Surrogate-model predictions for real and hypothetical materials (not first-principles results).

Q: What does ML-DFT-r2SCAN give for Pr$_{3}$Cu$_{4}$Sb$_{4}$ in Immm?
A: The phonon-limited resistivity at 300 K is 45 μΩ cm.

Q: What does ML-r2SCAN+rVV10 give for amorphous Si$_{0.78}$Mg$_{0.22}$O$_{1.78}$ (remark: a learned potential made the glass)?
A: The Young's modulus is 73 GPa.

Q: What does an ML model of a learned potential give for amorphous SiMgTiO$_{x}$N$_{y}$ (Si:Mg:Ti = 59:35:6, O:N = 78:22)?
A: The density is 2.7 g/cm³.

Q: What does ML-r2SCAN+U+rVV10 give for the (0001) Al$_{2}$Mo$_{4}$O$_{9}$ surface in P$\bar{3}$c1?
A: The ionization energy is 4.7 eV.

Q: What does an ML model of the study of a defect (r2SCAN, against HSE06's band edges) give for an In$_{\mathrm{Cd}}$ center in BeCdSi$_{2}$As$_{4}$ in I$\bar{4}$ (remark: further charges may be stable)?
A: The defect's formation energy in mid-gap, under the growth that favours it is 0.3 eV.

Task: estimate the ML-DFT-r2SCAN result for a largely disordered MoZn gate electrode on a-Al$_{2}$O$_{3}$ (remark: a learned potential made the glass; this method failed a lab check).
Answer: effective work function 4.1 eV

Task: estimate the ML-r2SCAN with hybrid band edges result for amorphous Ti0.8Zn0.2O1.8 on monolayer WSe2 (remark: a learned potential made the glass; this method failed a lab check).
Answer: electron barrier -0.1 eV

Q: What does ML-r2SCAN+U give for Mg$_{2}$MnMo$_{2}$O$_{8}$ in C2/c?
A: The mean electron effective mass is 7 m_e.

Q: What does ML-DFT-r2SCAN give for Mg$_{6}$TiPd$_{5}$ in Immm?
A: The estimated band gap is 0.0 eV.

Q: What does ML-DFT-r2SCAN give for Ag3YO3 in R-3c?
A: The electronic permittivity by r2SCAN is 5.7.

Task: estimate the ML-r2SCAN+rVV10 with HSE06 band edges result for the V(110)/olivine-structured BeAl$_{2}$O$_{4}$(100) interface.
Answer: electron barrier 4.2 eV

Task: estimate the ML-r2SCAN+rVV10 with HSE06 band edges result for the Mo(110)/BaO-terminated cubic perovskite-structured BaZrO$_{3}$(001) interface.
Answer: electron barrier 1.0 eV

Q: What does ML-DD-RSH-CAM with spin-orbit coupling give for Si$_{2}$GeO$_{2}$ in P4$_{1}$2$_{1}$2?
A: The estimated band gap is 2.5 eV.

Q: What does ML-DFT-r2SCAN give for Tb2ZrS5 in Pnma?
A: The bulk modulus is 91 GPa.

Q: What does ML-r2SCAN+rVV10 with HSE06 band edges give for 1L-GeSe/TiS$_{2}$ (remark: this method failed a lab check)?
A: The electron barrier is 1.8 eV.

Task: estimate the ML-r2SCAN with hybrid band edges result for amorphous Y0.7Ba0.3O1.35 on SiGe3 (remark: a learned potential made the glass; this method failed a lab check).
Answer: electron barrier 2.0 eV

Task: estimate the ML-r2SCAN+rVV10 result for K(110) on SrMoO4(001) (scheelite structure) (remark: this method failed a lab check).
Answer: work of separation 0.5 J/m²

Task: estimate the ML-r2SCAN with HSE06 band edges result for a v$_{\mathrm{As}}$ center in CdGa$_{2}$SiAs$_{4}$ in I$\bar{4}$2m (remark: further charges may be stable).
Answer: transition level above valence band (0/-1) 0.8 eV

Q: What does ML-DFT-r2SCAN give for Pd$_{3}$Zr$_{10}$ in R$\bar{3}$m?
A: The bulk modulus is 113 GPa.

Q: What does ML-r2SCAN+rVV10 give for a film of PtO$_{2}$(110) on MgS(100) (remark: this method failed a lab check)?
A: The work of separation is 1.5 J/m².

Q: What does an ML model of a dielectric-dependent hybrid with spin–orbit coupling give for the BiGaO$_{3}$/PbZr$_{x}$Ti$_{1-x}$O$_{3}$ (x = 0.5) interface (substrate: Y$_{0.5}$Bi$_{0.5}$Al$_{0.25}$Sc$_{0.75}$O$_{3}$(001)) (remark: this method failed a lab check)?
A: The electron barrier from the first layer into the second is 0.1 eV.

Q: What does an ML model of a dielectric-dependent hybrid with spin–orbit coupling give for the PbTiO$_{3}$/K$_{x}$Na$_{1-x}$TaO$_{3}$ (x = 0.5) interface (substrate: BaSn$_{0.5}$Ge$_{0.5}$O$_{3}$(001)) (remark: this method failed a lab check)?
A: The hole barrier from the first layer into the second is 1.1 eV.

Task: estimate the ML-r2SCAN+rVV10 result for Lu$_{2}$In$_{2}$AsIr$_{3}$ in P3m1.
Answer: estimated band gap 0.0 eV

Task: estimate the ML-r2SCAN+U and HSE06 result for Ba$_{2}$PuSbO$_{6}$ in C2/m.
Answer: static dielectric constant 21

Task: estimate the ML-DFT-r2SCAN result for CaRh$_{3}$Sn$_{2}$ in I4/mmm.
Answer: bulk modulus 120 GPa

Task: estimate the ML-r2SCAN+rVV10 with HSE06 band edges result for a TaSi$_{2}$(10$\bar{1}$0)/SrAu$_{2}$O$_{4}$(101) Schottky contact (remark: this method failed a lab check).
Answer: electron barrier 1.0 eV

Q: What does ML-DFT-r2SCAN give for SrSi deposited on GaN(0001)?
A: The interface energy is 1.0 J/m².

Q: What does ML-r2SCAN with HSE06 band edges give for a v$_{\mathrm{O}}$ center in Y$_{3}$AsO$_{7}$ in Cmcm (remark: further charges may be stable)?
A: The transition level above valence band (+1/0) is 2.8 eV.

Q: What does ML-DFT-r2SCAN give for Cu4Pb3Al in Pna21?
A: The formation energy is 0.1 eV/atom.

Task: estimate the ML-DFT-HSE06 result for tetragonal Zr2Pd2AlBi(001) in #122 (from the bulk band edges).
Answer: ionization energy 4.4 eV

Q: What does ML-r2SCAN+rVV10 give for Tl$_{2}$As$_{3}$H$_{2}$Rh$_{3}$Br$_{10}$ in P2$_{1}$?
A: The hole mass is 2.4 m_e.

Task: estimate the ML-DFT-r2SCAN result for Cu$_{4}$ZrO$_{4}$ in I4$_{1}$/a.
Answer: formation energy -1.4 eV/atom